Surrogate-model predictions for real and hypothetical materials (not simulated directly):

amorphous ZnTaZrOx (Zn:Ta:Zr = 56:31:13) was studied in ML-r2SCAN+rVV10 (remark: a learned potential made the glass), where its Young's modulus E equals 99 GPa.
Within ML-DFT (r2SCAN), the nickel–tantalum anti-site defect pair in NiTa3 (No. 223) (charge: 0) is found to have a total energy change on exchanging the positions of two nearby atoms of 1.0 eV.
A substitutional vanadium impurity at the Hf site in cubic W2HfO8 was studied in ML-hybrid DFT (HSE06) (remark: further charges may be stable), where its ε(+1/0) − E_v equals 1.8 eV.
the interface between ZrOs and AlP (110) was studied in ML-DFT (r2SCAN), where its interfacial energy γ equals 0.9 J m-2.